Compound	Symmetry	System	Method	Remark	Result
Y4N2Po2S	C2/m	-	ML-r²SCAN	-	hole mass 0.38 m_e
Lu4Nd2O9	#2	-	ML-r²SCAN	4f levels left out	estimated band gap 4.35 eV
NpSe4Tl4	#12	-	ML-G0W0 with spin-orbit coupling	-	estimated band gap 1.26 eV
interface between RhPb and H-terminated diamond(111)	-	-	ML-r²SCAN	-	interface energy -0.50 J/m²
In5LiSe8	#4	-	ML-r2SCAN+rVV10	without LO-TO splitting	highest zone-center phonon frequency 311 cm-1
Rh2Ru	#71	-	ML-r²SCAN	-	phonon-limited resistivity at 300 K 7.8 μΩ cm
LaPdSi2	#63	-	ML-r²SCAN	-	plasma frequency 4.41 eV
amorphous Si68Mg17Y15 oxide	-	-	ML-r²SCAN	a learned potential made the glass	estimated gap with tail states 4.62 eV
CsI12KNa4Y2	#14	-	ML-HSE	-	estimated band gap 4.19 eV
crystalline NbPd gate on a-HfO2	-	-	ML-r²SCAN	a learned potential made the glass	unrelaxed work of separation 2.87 J/m²
CCaCo2P(011) slab	#63	-	an ML model of the study of adsorption in HSE06+D4 (starting from r2SCAN's structures)	-	adsorption energy of Cl by HSE06+D4 -2.30 eV
AlHf2Ir	#225	-	ML-GGA-PBEsol	-	shear modulus 31.1 GPa
Ba2O4SnSr	#11	-	ML-r²SCAN	without LO-TO splitting	highest zone-center phonon frequency 590 cm-1
TiO2(110) (P42/mnm) contacted by AuSn(10-10)	-	-	ML-r2SCAN+rVV10 with HSE06 band edges	this method failed a lab check	electron barrier 0.46 eV
BrN2P(001) slab	#19	from the bulk band edges	ML-HSE	-	ionization energy 8.00 eV
barium telluride(10-14) slab	#166	from the bulk band edges	ML-HSE	-	ionization energy 4.73 eV
Ni4Pt5(301) slab	#139	-	ML-r²SCAN	-	work function 5.16 eV
interface between Mo2C and InAlAs2(110)	-	-	ML-r²SCAN	-	interface energy 1.68 J/m²
B2MgO6Pt	#14	N_O center	ML-DD-RSH-CAM	further charges may be stable	transition level above valence band (+1/0) 1.36 eV
Ba3Ca gate on a-SiO2	-	-	ML-r²SCAN	a learned potential made the glass	unrelaxed work of separation 3.11 J/m²
Rb2Cu(HfO3)2	Fdd2	-	ML-r²SCAN	-	shear modulus 42.2 GPa
Zr3ZnC	Pm-3m	-	ML-r²SCAN	-	bulk modulus 140 GPa
amorphous Ga60Al28Mg12 oxide	-	-	ML-r²SCAN	a learned potential made the glass	estimated gap with tail states 3.35 eV
1L-ZrS2 on a ZrSiS electrode	-	-	ML-r2SCAN+rVV10	-	unrelaxed work of separation 0.27 J/m²